Predictions of a model fitted to DFT for materials that may not exist

Task: estimate the ML-r²SCAN result for Sc2CuPt3 [P63/mmc].
Answer: enthalpy of formation -0.99 eV atom⁻¹

Task: estimate the ML-r²SCAN result for La2CoCu3Ge4 [P-4m2].
Answer: enthalpy of formation -0.54 eV atom⁻¹